Estimates for ideal, clean interfaces

With estimated r²SCAN+rVV10, we obtain for Pcca BiGaO3(100) on Cmc21 Si2N2O(110) a work of separation of 2.51 J/m². With estimated r²SCAN+rVV10, we obtain for tetragonal CuAl2(211) on face-centered cubic Au(110) a work of separation of 2.82 J/m². Calculations on P6/mmm LaZn5(10-10) on Fm-3m BaO(100) with estimated r²SCAN+rVV10 (remark: this method failed a lab check: work of separation) yield a work of separation of 0.93 J/m². Calculations on Cmce KO(010) on P63/mmc CuAlO2(10-10) with estimated r²SCAN+rVV10 yield a work of separation of 0.45 J/m². Calculations on P63mc Ru7B3(0001) on Cmc21 Rb2S3(110) with estimated r²SCAN+rVV10 (remark: this method failed a lab check: work of separation) yield a work of separation of 1.71 J/m². Calculations on tetragonal Mo2N(001) on cubic AuZn(110) with estimated r²SCAN+rVV10 yield a work of separation of 2.67 J/m². Calculations on γ-Ni(110) on body-centered cubic V(111) with estimated r²SCAN+rVV10 yield a work of separation of 5.36 J/m². Calculations on cubic Co3O4(110) on tetragonal BaSrTi2O6(100) [perovskite (110)] with estimated r²SCAN+rVV10 yield a work of separation of 2.41 J/m². Calculations on cubic C(110) on rhombohedral RbNdSe2(10-14) with estimated r²SCAN+rVV10 yield a work of separation of 0.82 J/m². Calculations on 3C-Ag(110) on tetragonal AlGaAs2(112) [zincblende (110)] with estimated r²SCAN+rVV10 (remark: this method failed a lab check: work of separation) yield a work of separation of 1.14 J/m². Calculations on hexagonal MoTe2(0001) on tetragonal CdZnTe2(112) [zincblende (110)] with estimated r²SCAN+rVV10 yield a work of separation of 0.23 J/m². Calculations on P-31m InSiTe3(0001) on P63/mmc MoTe2(0001) with estimated r²SCAN+rVV10 yield a work of separation of 0.31 J/m². Calculations on P42/mnm CoF2(100) on I41/amd LuVO4(110) with estimated r²SCAN+rVV10 yield a work of separation of 1.17 J/m². With estimated r²SCAN+rVV10, we obtain for tetragonal MoSi2(001) on monoclinic ZrTe3(001) a work of separation of 0.89 J/m². With estimated r²SCAN+rVV10, we obtain for hexagonal Nb2AlC(0001) on hexagonal Ba4Ta2O9(0001) (remark: this method failed a lab check: work of separation) a work of separation of 0.65 J/m². Calculations on hexagonal Ti(10-10) on cubic TiC(100) with estimated r²SCAN+rVV10 yield a work of separation of 4.06 J/m². With estimated r²SCAN+rVV10, we obtain for P63/mmc Ti3Al(10-10) on P4/nmm ZrSiSe(001) a work of separation of 1.91 J/m². With estimated r²SCAN+rVV10, we obtain for Ibam V6Si5(010) on P42/mnm IrO2(110) a work of separation of 3.99 J/m². With estimated r²SCAN+rVV10, we obtain for trigonal MgBr2(0001) on orthorhombic Au2O3(010) a work of separation of 0.33 J/m². With estimated r²SCAN+rVV10, we obtain for orthorhombic Pt2Ge3(100) on cubic Laves phase PrMg2(110) a work of separation of 3 J/m². Calculations on orthorhombic YAlO3(001) on cubic ZnTe(110) with estimated r²SCAN+rVV10 yield a work of separation of 0.76 J/m². Calculations on monoclinic GaTe(20-1) on cubic CdSe(100) with estimated r²SCAN+rVV10 yield a work of separation of 0.23 J/m². With estimated r²SCAN+rVV10, we obtain for Pmc21 AlGaN2(100) [wurtzite (11-20)] on R-3 ZnPtF6(01-12) a work of separation of 1.69 J/m². Calculations on Pm-3m ZrRu(111) on R-3m RbDyO2(10-14) with estimated r²SCAN+rVV10 (remark: this method failed a lab check: work of separation) yield a work of separation of 1.62 J/m².